Learned estimates of DFT results (not first-principles results)

YIr4Sn6 in P213
functional: ML-r²SCAN
spin polarization P at the Fermi energy: 18 %

HoCu4Ni in F-43m
functional: ML-r²SCAN
ε″ (interband, 5 eV): 6.67

Sc4Pd2Zn in R-3m
functional: ML-r²SCAN
reflectance at 550 nm: 39.8 %

Ba2RuPtGe in P4/nmm
functional: ML-r²SCAN
ωp,max: 2.37 eV

Ti2MoC3 in Pnma
functional: ML-r²SCAN
spin polarization P at the Fermi energy: 6 %

SrNbO2N in I4cm
functional: ML-r²SCAN
energy of zero-point lattice vibrations: 61.9 meV/atom

Mg6AgTl in P-6m2
functional: ML-r²SCAN
figure of merit ρλ along the optimal transport axis: 14.9 ×10⁻¹⁶ Ω m²

Ba7Zn7SiC10 in C2/m
functional: ML-r²SCAN
figure of merit ρλ along the optimal transport axis: 31.4 ×10⁻¹⁶ Ω m²

K2ZnSb(SH)S3 in P-1
functional: ML-r2SCAN+rVV10 shifted to the HSE06 gap
predicted offset of the absorption onset above the band gap: 0.143 eV

C13H21ClN2O in P-1
functional: ML-r2SCAN+SOC
energy separation of the spin-split conduction bands: 0.0 meV

Pd5InSe in P4/mmm
functional: ML-r²SCAN
D(EF): 0.498 per eV per atom

Na2TcAlSb6 in Cm
functional: ML-HSE
predicted band gap in the presence of spin-orbit coupling: 0.72 eV